Surrogate-model predictions

MoC (10−10) covered by Li (110)
functional: surrogate r2SCAN+rVV10
remark: this method has passed no lab check, and failed one on pairs that react
interface separation energy: 2.97 J m-2

Pm-3m CoAl(100) on Pm-3m YPd3(100)
functional: surrogate r2SCAN+rVV10
work of separation per unit area: 5.14 J m-2

cubic Au (100)/hexagonal KSnAs (10-10) interface
functional: surrogate r2SCAN+rVV10
remark: this method failed a lab check: work of separation
work of separation per unit area: 1.22 J m-2

rhombohedral PdCoO2 (0001)/tetragonal Sr4As2O (101) interface
functional: surrogate r2SCAN+rVV10
remark: this method failed a lab check: work of separation
work of separation per unit area: 2.54 J m-2

rhombohedral Ni3S2 (10-11)/cubic TiN (100) interface
functional: surrogate r2SCAN+rVV10
work of separation per unit area: 1.26 J m-2

MoSi-terminated Mo3Si (001) covered by Fe (110)
functional: surrogate r2SCAN+rVV10
remark: this method has passed no lab check, and failed one on pairs that react
interface separation energy: 4.52 J m-2

cubic V3Sn (100)/cubic TiN (100) interface
functional: surrogate r2SCAN+rVV10
work of separation per unit area: 2.79 J m-2

P63/mmc SrIn2P2(10-10) on Fm-3m SrF2(110)
functional: surrogate r2SCAN+rVV10
work of separation per unit area: 0.41 J m-2

tetragonal TaMoN (001)/cubic GaSb (100) interface
functional: surrogate r2SCAN+rVV10
remark: this method failed a lab check: work of separation
work of separation per unit area: 1.3 J m-2

Pm-3m ZrRu(111) on Pnma PtGe(001)
functional: surrogate r2SCAN+rVV10
work of separation per unit area: 3.92 J m-2

cubic ScRh3 (100)/orthorhombic KCuO2 (010) interface
functional: surrogate r2SCAN+rVV10
remark: this method failed a lab check: work of separation
work of separation per unit area: 0.42 J m-2